The following values are all machine-learning estimates of the named functional's results, rather than calculations or measurements. Some random noise has been added.

For one Li atom in an interstitial position at the Ge(110) face beneath a layer of Er3Si5 (remark: an idealized interface), the best-site segregation energy expected from estimated r²SCAN is -1.0 eV.
What does estimated r²SCAN give for the segregation energy (minimum dopant energy over interface sites minus its energy within the semiconductor) of the Sb-on-Si substitution at the boundary between Si(110) and a film of Hf2Ga3 (relaxed from COD 1522706) (remark: an idealized interface)? -1.41 eV.
The estimated r²SCAN data give the interfacial segregation energy (energy at the preferred interface site, taking the semiconductor interior as zero) for one Sc atom in an interstitial position at the Si(001) face beneath a layer of Er (remark: an idealized interface) as -1.4 eV.
Estimated r²SCAN | the Ga-on-Si substitution at an interface site in the VRh (relaxed from COD 1523175)/Si(001) stack (remark: an idealized interface) | interface segregation energy | about -1.3 eV
Estimated dopant segregation energy (positive if the dopant prefers the semiconductor interior to every interface site) for the PdIn/Ge(001) heterointerface hosting the B_Ge substitutional defect (remark: an idealized interface) (estimated r²SCAN): 0.1 eV.
Estimated interfacial segregation energy for the B_i defect placed at the Co (hcp)-on-Si(001) interface (remark: an idealized interface) (estimated r²SCAN): -3.9 eV.
What does estimated r²SCAN give for the interfacial dopant segregation energy of a single Na interstitial where Al2O3 meets Si(001) (remark: an idealized interface; a learned potential made the glass)? -2.9 eV.
